Estimates, from a fitted model

# ML-estimated volume per atom [Å³ per atom]; ML-estimated shear modulus [GPa]; ML-estimated thermal expansion coefficient [ppm/°C]; ML-estimated enthalpy of formation [eV per atom]; ML-estimated Debye temperature Θ_D [K]
Sr₂Ti₂B₂V₄O | 16.05 62 9.6 -0.72 394
SrMn1.92Cr0.08BiO6 | 12.05 68 11.0 -2.11 403
Mg₂NbSi | 17.89 61 11.6 -0.30 442
MgNa₂O₈Si₃ | 12.74 36.4 11.9 -2.99 544
B₅Pt₁₄Y₂ | 14.73 58 7.3 -0.58 246
AsH8SiN3O4 | 9.20 13.7 23.5 -0.95 384
H₉N₃BrI₇O₃ (P1̄) | 19.93 5.5 32.7 -0.38 141
Li₀.₀₅Ni₀.₉₅O | 9.09 89 11.5 -1.28 602
BaNi2GePF7 | 13.63 32.3 15.2 -2.55 330
C₄WCl₄N₂ | 20.6 6.5 25.0 -0.09 167
CsPrO2 | 20.4 35.2 13.4 -2.83 271
AlO2H6SeCl3 | 15.68 6.6 28.3 -1.14 223
Cs₆Co₅F₆ | 26.0 11.5 26.4 -1.77 166
YMn2Te4 | 28.3 20.6 12.9 -0.90 187
BTeH₉C₆Br₃ | 14.03 4.53 30.1 -0.15 188
Al₂Ag₂GeS₆ | 21.4 20.2 8.2 -0.80 267
Rb₂Ba₂TeP₆O₂₀ | 15.38 24.5 15.4 -2.55 327
Nd₃OsO₇ | 13.78 71 8.3 -2.98 396
CrAsS₄ | 20.6 19.8 12.9 -0.43 268
Zn3Sn3Se8.95I0.05SO4 | 24.6 15.6 11.6 -0.76 203
GdFeTe3 | 26.7 22.3 15.9 -0.85 183
NiAsH₉C₃Cl₂ | 11.80 6.5 26.9 -0.22 246
Gd5Al2ClO10 | 14.46 59 9.3 -3.66 401
SrSm₂CuO₅ | 13.76 63 10.1 -3.01 401